Machine-learning estimates, not calculations

* TiGa₃(112) on a Nb₂Se₃(10-1) substrate: ML-predicted r2SCAN+rVV10 work of separation 0.89 J/m²
* Pm-3m TbMg(100) on R-3 Mo3Te4(11-20): ML-predicted r2SCAN+rVV10 work of separation 2.54 J/m²
* TiGe₂(001) on a tetragonal ZrO₂(001) substrate: ML-predicted r2SCAN+rVV10 (remark: this method failed a lab check: work of separation) work of separation 1.47 J/m²
* Cr₅B₃(001) on a TmMg(110) substrate: ML-predicted r2SCAN+rVV10 work of separation 3.76 J/m²
* Cu₃Au(111) on a NaNO₃(0001) substrate: ML-predicted r2SCAN+rVV10 (remark: this method failed a lab check: work of separation) work of separation 0.39 J/m²
* Tm(10-10) on a Co₂B(110) substrate: ML-predicted r2SCAN+rVV10 work of separation 4.38 J/m²
* Pm-3m LaMg(100) on P63/mmc Ti(10-11): ML-predicted r2SCAN+rVV10 work of separation 2.3 J/m²
* Pm-3m CoAl(111) on R-3m Bi(0001): ML-predicted r2SCAN+rVV10 work of separation 2.32 J/m²
* Ca₂Si(011) on a K₂S₃(100) substrate: ML-predicted r2SCAN+rVV10 work of separation 1.76 J/m²
* Pt₂B(0001) on a TiN(100) substrate: ML-predicted r2SCAN+rVV10 work of separation 2.22 J/m²
* P63mc AlN(10-10) on Pnma Ca2Sn(001): ML-predicted r2SCAN+rVV10 work of separation 1.33 J/m²
* TiAl(110) on a Ni₃P(100) substrate: ML-predicted r2SCAN+rVV10 work of separation 3.76 J/m²